Estimated by a model fitted to DFT

With ML-estimated HSE06, we obtain for a Ti_Hf-Cu_i pair in monoclinic HfO2 in P21/c a pairing energy ((Ti_Hf–Cu_i)⁰ formed from Ti_Hf⁻ + Cu_i⁺, positive = bound) of 0.8 eV. With surrogate HSE06, we obtain for an Al_Si-Cl_C pair in β-SiC a pairing energy ((Al_Si–Cl_C)²⁺ formed from Al_Si⁻ + Cl_C³⁺, positive = bound) of 2.11 eV.